Surrogate-model predictions

Tl(0001) deposited on BaF2(111) (fluorite structure) / ML-predicted r²SCAN+rVV10 (remark: this method failed a lab check: a work of adhesion's change between two substrates) / separation work: 0.4 J/m2
P21/c Pd7Se2(001) on I-42d ZnGeAs2(100) / ML-predicted r²SCAN+rVV10 (remark: this method failed a lab check: work of separation) / ideal work of separation (W_sep): 2.3 J/m2
Cmcm TiSi2(021) on Fm-3m PbSe(111) / ML-predicted r²SCAN+rVV10 (remark: this method failed a lab check: work of separation) / ideal work of separation (W_sep): 0.7 J/m2
C2/m NbAs2(20-1) covered by I41md NbAs(001) / ML-predicted r²SCAN+rVV10 / ideal work of separation (W_sep): 3.9 J/m2
Immm Na2PtO2(011) covered by R-3c Ti2O3(11-20) / ML-predicted r²SCAN+rVV10 (remark: this method failed a lab check: work of separation) / ideal work of separation (W_sep): 0.5 J/m2
Pna21 ZnSiN2(100) covered by Pnma Nb2C(100) / ML-predicted r²SCAN+rVV10 (remark: this method failed a lab check: work of separation) / ideal work of separation (W_sep): 3.4 J/m2
I-42d MgGeP2(110) covered by Pbam Ru5Si3(110) / ML-predicted r²SCAN+rVV10 (remark: this method failed a lab check: work of separation) / ideal work of separation (W_sep): 3 J/m2
Be(0001) deposited on CaWO4(112) (scheelite structure) / ML-predicted r²SCAN+rVV10 (remark: this method failed a lab check: a work of adhesion's change between two substrates) / separation work: 0.7 J/m2